tetragonal YRuSnP (P4/nmm) by ML-DFT-r2SCAN => interband ε2 at 1.25 eV 21.5
LaCu3Rh4O12 (Im-3) by ML-DFT-r2SCAN => interband ε2 at 1.25 eV 3.57
tetragonal Ta2Ga5W (I4/mmm) by ML-DFT-r2SCAN => interband ε2 at 1.25 eV 27.8
orthorhombic Y3B (Pnma) by ML-DFT-r2SCAN => interband ε2 at 1.25 eV 22.7
hexagonal YbRu3B2 (P6/mmm) by ML-DFT-r2SCAN => interband ε2 at 1.25 eV 33.7
orthorhombic La2PdSi3 (Fmmm) by ML-DFT-r2SCAN => interband ε2 at 1.25 eV 16.4
tetragonal Sc2Al2Sn2C (I4/mmm) by ML-DFT-r2SCAN => interband ε2 at 1.25 eV 27.4
trigonal Sc8Te4PSe2S (P-3m1) by ML-DFT-r2SCAN => interband ε2 at 1.25 eV 12.8
orthorhombic Ba2PrSi4Ag4Pd3 (Cmcm) by ML-DFT-r2SCAN => interband ε2 at 1.25 eV 18.4
Ta2FeSi3 (P63/mmc) by ML-DFT-r2SCAN => interband ε2 at 1.25 eV 29.0
tetragonal Sc2Ni2Ir2CuAl (P-4m2) by ML-DFT-r2SCAN => interband ε2 at 1.25 eV 34.6
tetragonal Pt6AlCu (P4/mmm) by ML-DFT-r2SCAN => interband ε2 at 1.25 eV 30.7
trigonal Zr5Zn2Fe12Ni12Au (P-3m1) by ML-DFT-r2SCAN => interband ε2 at 1.25 eV 36.7
hexagonal Zr2Sc10Ge2PPd20 (P-62m) by ML-DFT-r2SCAN => interband ε2 at 1.25 eV 24.1
tetragonal YCu4Si2 (I4/mcm) by ML-DFT-r2SCAN => interband ε2 at 1.25 eV 19.0
hexagonal Sc3Au2Hg3 (P-62m) by ML-DFT-r2SCAN => interband ε2 at 1.25 eV 27.2